Estimates, from a fitted model

# ML-estimated volume per atom [Å³]
Dy₂Au₅F₂₁ = 15.27
NdPSe = 23.1
SmCuSeS = 20.8
PrRhMg5 = 22.3
KLiTa₂O₃F₆ = 13.93
HgGa₀.₈B₀.₂C₄N₄ = 20.3
Rb₂CsAlIn₂O₆ (P2₁/c) = 17.80
Si₀.₀₆Ge₀.₉₄Se = 23.5
KTiSbO₅ = 14.38
KH₂C₃BrS₃ = 18.62
Nd3AlI3 (I4132) = 34.9
SrSnF₆ = 17.21
Rb₂ZrP₀.₃I₅.₇O₁₈ = 16.53
GeBe4Se6 = 19.28
Ca₃La₃Ga₅O₁₅ = 12.20
Fe₂.₅₅Mn₀.₄₅C = 9.86
Ba₂AlO₃Br = 20.0
MgSb6Pb4S14 (P21/c) = 24.7
Ba₃Lu₂Ni₅O₁₁ (F-43m) = 13.26
FeCuH₈O₄I₄ = 16.50
MnLaO₂Cl = 16.45
Sn₀.₉₅Ge₀.₀₅Se = 26.7
NiTeH₈C₄ClO = 11.81
YbNi₄Pd = 13.95
ZrNb₂ = 19.80
Ba₃Lu₂I₁₂ = 42.5
NaFeI₄ (P2₁/c) = 36.9
CsRbP₂WO₉ = 16.74
GdFeSn = 21.3
KPH2SSe3 = 23.0
BaYFe₁.₇Co₂.₃O₇ = 13.10
Rb₂PtBr₆ = 31.6